Output of a DFT surrogate for known or invented materials (not first-principles results)

Crystal  Symmetry  Theory  Result
CrRu$_{3}$Al$_{4}$  I4/mmm, no. 139  ML-DFT-r2SCAN  bulk elastic modulus 192 GPa
film of ThO$_{2}$ (110) [Fm$\bar{3}$m] on Rb$_{3}$AuO (100) [Pm$\bar{3}$m]  -  ML-r²SCAN+rVV10 with HSE06 band edges  valence-band offset (ThO$_{2}$ minus Rb$_{3}$AuO) -1.94 eV
RbNa$_{2}$I$_{2}$Cl  Cmcm, no. 63  ML-r²SCAN+rVV10  electron effective mass m* 0.35 m₀
TaPt$_{8}$Zn$_{2}$ (31$\bar{2}$)  C2/m, no. 12  ML-DFT-r2SCAN  E$_{vac}$ − E$_{F}$ 5.22 eV